# Output of a DFT surrogate for real and hypothetical materials (not calculations)

| Compound | Space group | Case | Functional | Remark | Transition level above valence band (0/-1) [eV] |
|---|---|---|---|---|---|
| Ca2GeO4 | I4/mmm | germanium interstitial | ML-HSE06 | further charges may be stable | 3.8 |
| N5P3 | P-3 | silicon dopant on a nitrogen site | ML-DD-RSH-CAM | further charges may be stable | 2.8 |
| Ge3MnSe4 | P-43m | germanium on the selenium site | ML-DD-RSH-CAM | further charges may be stable | 0.8 |
| BaTaF7 | Pa-3 | W on Ta's site | ML-r2SCAN with HSE06 band edges | further charges may be stable | 6.2 |
| Sc2Se2Te | Immm | manganese dopant on a scandium site | ML-HSE06 | further charges may be stable | 0.1 |
| Na2O7Si2Ti | P-1 | vacant oxygen site | ML-r2SCAN with HSE06 band edges | further charges may be stable | 4.7 |
| B3BrO6 | C2/c | carbon dopant on an oxygen site | ML-HSE06 | further charges may be stable | 2.6 |
| AlAsSi2Te6 | R3 | carbon dopant on an arsenic site | ML-r2SCAN+rVV10 with HSE06 band edges | further charges may be stable | 0.2 |
| GeSi | F-43m | aluminum dopant on a germanium site | ML-HSE06 | further charges may be stable | 0.0 |
| GeMg3O15Si2Sn3 | P1 | vacant silicon site | ML-HSE06 | further charges may be stable | 2.6 |
| PbSe | P4_12_12 | fluorine dopant on a selenium site | ML-r2SCAN+rVV10 with HSE06 band edges | further charges may be stable | 1.2 |
| Ca2O4Zr | Pbam | scandium dopant on a zirconium site | ML-HSE06 | further charges may be stable | 0.8 |
| P2SnZn | I-42d | germanium dopant on a phosphorus site | ML-r2SCAN with HSE06 band edges | further charges may be stable | 0.4 |
| AlSb | P6_3mc | tin dopant on an antimony site | ML-HSE06 | further charges may be stable | 0.1 |
| SnO2 | P42/mnm | N on O's site | ML-r2SCAN with HSE06 band edges | further charges may be stable | 2.5 |
| AgAlO2 | R-3m | vacant silver site | ML-r2SCAN with HSE06 band edges | further charges may be stable | 0.1 |